Compound, Theory, Remark, Young's modulus [GPa]
(Li2O)0.399(MgO)0.28(ZnO)0.21(WO3)0.112 glass, ML-r2SCAN+rVV10, a learned potential made the glass, 83
"SiO2–SnO2 glass (52 mol% SiO2, 48 mol% SnO2)", ML-r2SCAN+rVV10, a learned potential made the glass, 77
amorphous Si46Al32Ta22 oxynitride with 25% N, ML-r2SCAN+rVV10, a learned potential made the glass, 122
Ge28Te46S26 glass (at.%), ML-r2SCAN+rVV10, a learned potential made the glass, 20.1
amorphous Si70B30 at 2.372 g/cm³, ML-r2SCAN+rVV10, a learned potential made the glass, 138
ZnO0.7N0.2 glass, ML-r2SCAN+rVV10, a learned potential made the glass, 89
amorphous Zn62Sn22Ge16 oxide, ML-r2SCAN+rVV10, a learned potential made the glass, 99
amorphous Ge73In14Al13 oxide, ML-r2SCAN+rVV10, a learned potential made the glass, 65
Ni56Nb33La11 glass (at.%), ML-r2SCAN meta-GGA, a learned potential made the glass; the modulus is about 15% above a fully relaxed glass's, 91
(ZnO)0.533(In2O3)0.183(BaO)0.284 glass, ML-r2SCAN+rVV10, a learned potential made the glass, 68
amorphous Ge25In5Se70, ML-r2SCAN+rVV10, a learned potential made the glass, 15.6
(ZnO)0.369(SnO2)0.357(Ga2O3)0.146(In2O3)0.127 glass, ML-r2SCAN+rVV10, a learned potential made the glass, 112
Bi22Te32Se29S17 glass (at.%), ML-r2SCAN+rVV10, a learned potential made the glass, 20.1
amorphous Zr49B23Ir23Si5, ML-r2SCAN meta-GGA, a learned potential made the glass; the modulus is about 15% above a fully relaxed glass's, 129
amorphous Si68Ti32 at 2.424 g/cm³, ML-r2SCAN+rVV10, a learned potential made the glass, 140
Al0.85Sc0.15O0.41N0.73 glass, ML-r2SCAN+rVV10, a learned potential made the glass, 195